Machine-learning estimates, not calculations

Compound, Symmetry, System, Functional, Remark, Result
θ-aluminum oxide, C2/m, "Fe diffusing interstitially, q=+2", ML-r²SCAN, -, migration barrier 0.69 eV
4H-silicon carbide, P63mc, complex formed by Ba replacing C and a C-on-Si antisite, ML-predicted HSE, shallow levels aren't counted, charge-state transition level (2+/+) referenced to the VBM 0.88 eV
zinc-blende cadmium telluride, F-43m, complex formed by Cl replacing Te and Li replacing Cd, estimated HSE, -, pair binding energy for Cl_{Te}^{+} + Li_{Cd}^{-} ⇌ (Cl_{Te}–Li_{Cd})^{0} (positive = bound) 0.66 eV
magnesia, Fm-3m, complex formed by In replacing Mg and Nb replacing Mg, surrogate HSE, shallow levels aren't counted, charge-state transition level (4+/3+) under the CBM 4.44 eV
hafnia, Pca21, complex formed by Li replacing Hf and a vacancy on the Hf sublattice, ML-predicted HSE, shallow levels aren't counted, charge-state transition level (-/2-) referenced to the VBM 1.77 eV
fluorite-type calcium fluoride, Fm-3m, "vanadium diffusing interstitially, q=+5", ML-predicted r²SCAN, -, migration barrier 2.37 eV
quartz (silicon dioxide), P3221, complex formed by As replacing Si and an interstitial Na atom, surrogate HSE, shallow levels aren't counted, charge-state transition level (0/2-) referenced to the VBM 7.19 eV
zinc-blende gallium antimonide, F-43m, complex formed by Cl replacing Sb and an interstitial vanadium atom, ML-estimated HSE, shallow levels aren't counted, charge-state transition level (+/0) referenced to the VBM 0.52 eV
bixbyite indium(III) oxide, -, complex formed by La replacing In and an interstitial F atom, estimated HSE, shallow levels aren't counted, charge-state transition level (+/0) referenced to the VBM 0.53 eV
monoclinic zirconium dioxide, -, complex formed by La replacing Zr and an O interstitial, ML-estimated HSE, -, pair binding energy for neutral pair from neutral constituents (positive = bound) 1.01 eV
beta-gallium(III) oxide, C2/m, complex formed by a Ga-on-O antisite and an interstitial Co atom, ML-predicted HSE, -, pair binding energy for Fermi level in the middle of the gap (positive = bound) -0.94 eV
diamond cubic silicon, Fd-3m, complex formed by an interstitial Cl atom and an interstitial Co atom, estimated HSE, -, pair binding energy for Fermi level at the valence band maximum (positive = bound) 0.01 eV
β-silicon nitride, -, complex formed by Ga replacing Si and a vacancy on the N sublattice, estimated HSE, shallow levels aren't counted, charge-state transition level (0/-) under the CBM 2.16 eV
germanium-I, -, complex formed by a substitutional Te dopant and a substitutional Te dopant, ML-estimated HSE, -, pair binding energy for Te_{Ge}^{2+} + Te_{Ge}^{2+} + 2 e⁻ ⇌ (Te_{Ge}–Te_{Ge})^{2+} (positive = bound) -0.13 eV
2H-molybdenum disulphide, P63/mmc, complex formed by Mg replacing Mo and N replacing S, ML-estimated HSE, -, pair binding energy for Fermi level at the valence band maximum (positive = bound) 0.7 eV
SiGe, F-43m, "Zr migration by the interstitial mechanism, ordered zinc-blende, charge +2", ML-estimated r²SCAN, -, migration barrier 1.81 eV
cubic yttria, -, complex formed by Ag replacing Y and Cl replacing O, surrogate HSE, -, pair binding energy for Fermi level at the conduction band minimum (positive = bound) 1.03 eV
wurtzite zinc(II) oxide, P63mc, complex formed by Ag replacing Zn and Te replacing O, ML-HSE, shallow levels aren't counted, charge-state transition level (3+/+) under the CBM 2.17 eV
cubic diamond (carbon), -, complex formed by a substitutional N dopant and a substitutional O dopant, ML-estimated HSE, -, pair binding energy for neutral pair from neutral constituents (positive = bound) 3.74 eV
zinc-blende gallium(III) arsenide, -, complex formed by Ba replacing Ga and Mg replacing Ga, ML-estimated HSE, -, pair binding energy for Ba_{Ga}^{-} + Mg_{Ga}^{-} ⇌ (Ba_{Ga}–Mg_{Ga})^{2-} (positive = bound) -0.19 eV
zircon-type ZrSiO4, I41/amd, "diffusion of O-site Se via O vacancies, q=0", surrogate r²SCAN, -, migration barrier 4.06 eV
rock-salt tantalum monocarbide, Fm-3m, diffusion of C-site Sn via C vacancies, ML-estimated r²SCAN, -, migration barrier 4.77 eV
hexagonal lanthana, -, complex formed by C replacing La and Ca replacing La, estimated HSE, -, pair binding energy for C_{La}^{3-} + Ca_{La}^{-} ⇌ (C_{La}–Ca_{La})^{4-} (positive = bound) -0.04 eV
wurtzite beryllia, P63mc, complex formed by an interstitial Cl atom and an interstitial vanadium atom, ML-predicted HSE, shallow levels aren't counted, charge-state transition level (3+/2+) referenced to the VBM 3.01 eV
zinc-blende InP, F-43m, B on In's site next to Ga on In's site, ML-HSE, -, pair binding energy for B_{In}^{0} + Ga_{In}^{0} ⇌ (B_{In}–Ga_{In})^{0} (positive = bound) -0.08 eV
zinc-blende ZnS, F-43m, C on S's site next to interstitial K, ML-HSE, -, pair binding energy for Fermi level at the valence band maximum (positive = bound) -0.18 eV
zinc-blende ZnTe, F-43m, "Au diffusing interstitially, q=-1", ML-r²SCAN, -, migration barrier 0.66 eV
rock-salt titanium monocarbide, Fm-3m, F diffusing interstitially, ML-r²SCAN, -, migration barrier 2.72 eV
zinc-blende gallium(III) phosphide, -, complex formed by Fe replacing Ga and In replacing Ga, estimated HSE, -, pair binding energy for Fe_{Ga}^{0} + In_{Ga}^{0} ⇌ (Fe_{Ga}–In_{Ga})^{0} (positive = bound) 0.07 eV
wurtzite aluminum nitride, P63mc, complex formed by K replacing Al and O replacing N, ML-HSE, -, pair binding energy for K_{Al}^{-} + O_{N}^{+} ⇌ (K_{Al}–O_{N})^{0} (positive = bound) 1.99 eV
cubic boron nitride, -, complex formed by an interstitial C atom and an interstitial Fe atom, estimated HSE, -, pair binding energy for neutral pair from neutral constituents (positive = bound) 3 eV
cubic boron arsenide, F-43m, complex formed by Sn replacing B and W replacing B, ML-HSE, -, pair binding energy for Sn_{B}^{+} + W_{B}^{0} ⇌ (Sn_{B}–W_{B})^{+} (positive = bound) 0.04 eV